Estimates for ideal, clean interfaces

surrogate r2SCAN+rVV10 run on Ti(101̄0) (P6₃/mmc) grown on Sr₂Si(001) (Pnma) (remark: this method failed a lab check: work of separation) finished: W_sep = 1.81 J m-2
surrogate r2SCAN+rVV10 run on YGa₂(0001) (P6/mmm) grown on CaGa₄O₇(110) (C2/c) (remark: this method failed a lab check: work of separation) finished: W_sep = 2.67 J m-2
surrogate r2SCAN+rVV10 run on Pm-3m ZrRu(111) on I4/mcm Cr5B3(001) finished: W_sep = 4.86 J m-2
surrogate r2SCAN+rVV10 run on Cmcm V2B3(111) on Fm-3m Cu(110) finished: W_sep = 3.41 J m-2